These calculated values have been blurred a little, so none is exact

Q: What does approximate HSE06 give for interstitial boron (B<sub>i</sub>) diffusion in polar orthorhombic HfO<sub>2</sub> (charge state +3)?
A: The ΔE<sub>m</sub> ([0 0 1] direction) is 1.04 eV.

Q: What does approximate r2SCAN give for interstitial phosphorus (P<sub>i</sub>) diffusion in bixbyite Y<sub>2</sub>O<sub>3</sub> (charge state +5) (remark: r2SCAN's barrier changed by -0.50 eV from the smaller supercell to the larger, so it may not be converged in the cell's size)?
A: The energy barrier for three-dimensional migration is 2.36 eV.

Q: What does approximate r2SCAN give for interstitial aluminum (Al<sub>i</sub>) diffusion in β-Si<sub>3</sub>N<sub>4</sub> (charge state +1)?
A: The ΔE<sub>m</sub> ([0 0 1] direction) is 0.43 eV.

Task: estimate the approximate r2SCAN result for vacancy-assisted diffusion of substitutional vanadium on ruthenium sites in hcp Ru.
Answer: energy barrier for three-dimensional migration 2.12 eV